Values estimated by a neural network for known or invented materials

With ML-DFT (r2SCAN), we obtain for the (01-1) surface of Gd2Si2O7 [P-1] (from the bulk band edges) a VBM depth below vacuum of 7.3 eV.

With ML-hybrid DFT (HSE06), we obtain for a (010)-oriented dibromine pentoxide surface [P2$_{1}$/c] (from the bulk band edges) a VBM depth below vacuum of 9.2 eV.

Calculations on a (10-11)-oriented Ru$_{2}$BiO$_{6}$ surface [P-31m] (from the bulk band edges) with ML-hybrid DFT (HSE06) yield a VBM depth below vacuum of 6.3 eV.

With ML-hybrid DFT (HSE06), we obtain for a (111)-oriented Fe$_{4}$CsSe$_{4}$ surface [Amm2] (from the bulk band edges) a VBM depth below vacuum of 5.0 eV.

Calculations on the (210) surface of Co2GeO5 [Pnma] (from the bulk band edges) with ML-DFT (r2SCAN) yield a VBM depth below vacuum of 7.1 eV.

Calculations on a (-112)-oriented C$_{12}$H$_{14}$Cl$_{2}$N$_{2}$O$_{8}$ surface [P-1] (from the bulk band edges) with ML-hybrid DFT (HSE06) yield a VBM depth below vacuum of 7.4 eV.

Calculations on a (110)-oriented HgAg$_{2}$SiTe$_{4}$ surface [I-4] (from the bulk band edges) with ML-r2SCAN+rVV10 yield a VBM depth below vacuum of 5.4 eV.

Calculations on a (101)-oriented V$_{2}$Mn$_{2}$BaO$_{8}$ surface [I4$_{1}$/acd] (from the bulk band edges) with ML-r2SCAN+U yield a VBM depth below vacuum of 5.2 eV.

With ML-hybrid DFT (HSE06), we obtain for a (041)-oriented Bi$_{2}$GaInS$_{6}$ surface [Cmcm] (from the bulk band edges) a VBM depth below vacuum of 6.5 eV.

Calculations on a (11-20)-oriented selenium surface [R-3] (from the bulk band edges) with ML-hybrid DFT (HSE06) yield a VBM depth below vacuum of 5.5 eV.

With ML-hybrid DFT (HSE06), we obtain for a (001)-oriented CaBi$_{2}$O$_{4}$ surface [C2/m] (from the bulk band edges) a VBM depth below vacuum of 6.0 eV.

Calculations on a (110)-oriented SnGe$_{2}$O$_{6}$ surface [C2/c] (from the bulk band edges) with ML-DFT (r2SCAN) yield a VBM depth below vacuum of 7.9 eV.

With ML-r2SCAN+rVV10, we obtain for a (001)-oriented GeSiS$_{3}$ surface [P2$_{1}$] (from the bulk band edges) a VBM depth below vacuum of 5.9 eV.

Calculations on a (10-14)-oriented ScKTe$_{2}$ surface [R-3m] (from the bulk band edges) with ML-hybrid DFT (HSE06) yield a VBM depth below vacuum of 4.6 eV.

Calculations on the (100) surface of Ba2ZnNpO6 [Fm-3m] (from the bulk band edges) with ML-hybrid DFT (HSE06) yield a VBM depth below vacuum of 4.6 eV.

With ML-r2SCAN+rVV10, we obtain for a (20-1)-oriented Au$_{2}$TeI$_{6}$ surface [C2/c] (from the bulk band edges) a VBM depth below vacuum of 6.0 eV.

Calculations on the (20-1) surface of CaAc2O4 [C2/m] (from the bulk band edges) with ML-DFT (r2SCAN) yield a VBM depth below vacuum of 4.9 eV.

With ML-hybrid DFT (HSE06), we obtain for the (11-20) surface of KTl2AsBr3Cl3 [P3m1] (from the bulk band edges) a VBM depth below vacuum of 6.4 eV.

With ML-hybrid DFT (HSE06), we obtain for a (111)-oriented LaBa$_{2}$F$_{7}$ surface [Cm] (from the bulk band edges) a VBM depth below vacuum of 9.0 eV.

Calculations on a (100)-oriented MoCs$_{2}$Se$_{4}$ surface [Pnma] (from the bulk band edges) with ML-hybrid DFT (HSE06) yield a VBM depth below vacuum of 5.2 eV.

Calculations on a (101)-oriented barium yttrium oxide surface [Pnma] (from the bulk band edges) with ML-hybrid DFT (HSE06) yield a VBM depth below vacuum of 5.6 eV.

Calculations on a (111)-oriented TiCa$_{3}$N$_{3}$ surface [Cmcm] (from the bulk band edges) with ML-DFT (r2SCAN) yield a VBM depth below vacuum of 2.6 eV.

With ML-hybrid DFT (HSE06), we obtain for a (010)-oriented AgCs$_{2}$Cl$_{3}$ surface [Pnma] (from the bulk band edges) a VBM depth below vacuum of 5.7 eV.

Calculations on the (11-1) surface of Li2CdInSi2BiO9 [C2/c] (from the bulk band edges) with ML-hybrid DFT (HSE06) yield a VBM depth below vacuum of 6.9 eV.